Surrogate-model predictions

Task: estimate the ML-predicted r²SCAN+rVV10 result for an orthorhombic LaRh(010)/orthorhombic NiSi(111) stack.
Answer: work of separation 2.48 J/m²

Q: What does ML-predicted r²SCAN+rVV10 give for a rutile RuO₂(100)/orthorhombic V₂B₃(010) stack?
A: The work of separation is 5.11 J/m².

Q: What does ML-predicted r²SCAN+rVV10 give for a CrB-type NiB(010)/CsCl-type NdZn(100) stack?
A: The work of separation is 2.77 J/m².

Q: What does ML-predicted r²SCAN+rVV10 give for a fcc Au(110)/tetragonal MnIr(110) stack?
A: The work of separation is 3.26 J/m².

Q: What does ML-predicted r²SCAN+rVV10 give for a rhombohedral LaCuO₃(011̄2)/tetragonal ZrSiSe(001) stack?
A: The work of separation is 0.58 J/m².

Q: What does ML-predicted r²SCAN+rVV10 give for I4/mcm V5Si3(110) on P63/mmc Nb2GaC(10-10)?
A: The work of separation is 2.93 J/m².

Q: What does ML-predicted r²SCAN+rVV10 give for a bcc W(110)/monoclinic TaSe₃(001) stack?
A: The work of separation is 2.36 J/m².

Q: What does ML-predicted r²SCAN+rVV10 give for an α-B₆O(0001)/cuprite Cu₂O(111) stack?
A: The work of separation is 2.88 J/m².

Q: What does ML-predicted r²SCAN+rVV10 give for a bcc Ta(111)/rhombohedral RbHoSe₂(101̄4) stack (remark: this method failed a lab check: work of separation)?
A: The work of separation is 1.42 J/m².

Task: estimate the ML-predicted r²SCAN+rVV10 result for a cubic Ba₃SnO(111)/hexagonal Ti₅Si₃(0001) stack.
Answer: work of separation 2.25 J/m²

Q: What does ML-predicted r²SCAN+rVV10 give for a fcc Pt(110)/orthorhombic InPO₄(001) stack (remark: this method failed a lab check: work of separation)?
A: The work of separation is 1.71 J/m².

Q: What does ML-predicted r²SCAN+rVV10 give for a fcc Pd(110)/hexagonal Ru(101̄1) stack?
A: The work of separation is 4.2 J/m².